# Machine-learning estimates for possibly hypothetical materials (not first-principles results)

When Ti with Zr in solid solution (650 K) is calculated with ML-DFT (r2SCAN), the free energy of solute segregation to grain boundaries is -0.16 eV.
We ran ML-DFT (r2SCAN) on Au with S in solid solution (550 K) and found that its free energy of solute segregation to grain boundaries is -0.68 eV.
We ran ML-DFT (r2SCAN) on Au with Ga in solid solution (750 K) and found that its free energy of solute segregation to grain boundaries is -0.29 eV.
When La in Al at 550 K is calculated with ML-DFT (r2SCAN), the free energy of solute segregation to grain boundaries is -1.81 eV.
We ran ML-DFT (r2SCAN) on Cu with F in solid solution (500 K) and found that its free energy of solute segregation to grain boundaries is -0.97 eV.
We ran ML-DFT (r2SCAN) on Ru with Nb in solid solution (850 K) and found that its free energy of solute segregation to grain boundaries is -0.32 eV.
We ran ML-DFT (r2SCAN) on Ir with Ca in solid solution (400 K) and found that its free energy of solute segregation to grain boundaries is -1.55 eV.
When S in Rh at 500 K is calculated with ML-DFT (r2SCAN), the free energy of solute segregation to grain boundaries is -1.59 eV.
When Al with V in solid solution (600 K) is calculated with ML-DFT (r2SCAN), the free energy of solute segregation to grain boundaries is -0.22 eV.
We ran ML-DFT (r2SCAN) on Co with Cl in solid solution (600 K) and found that its free energy of solute segregation to grain boundaries is -1.24 eV.
We ran ML-DFT (r2SCAN) on Ni with C in solid solution (600 K) and found that its free energy of solute segregation to grain boundaries is -0.81 eV.
When Cu with O in solid solution (600 K) is calculated with ML-DFT (r2SCAN), the free energy of solute segregation to grain boundaries is -0.84 eV.
We ran ML-DFT (r2SCAN) on Pd with Hg in solid solution (600 K) and found that its free energy of solute segregation to grain boundaries is -0.23 eV.
We ran ML-DFT (r2SCAN) on Tc in Ni at 800 K and found that its free energy of solute segregation to grain boundaries is -0.22 eV.
We ran ML-DFT (r2SCAN) on Au with O in solid solution (800 K) and found that its free energy of solute segregation to grain boundaries is -0.35 eV.
When Pd with Hf in solid solution (800 K) is calculated with ML-DFT (r2SCAN), the free energy of solute segregation to grain boundaries is 0.00 eV.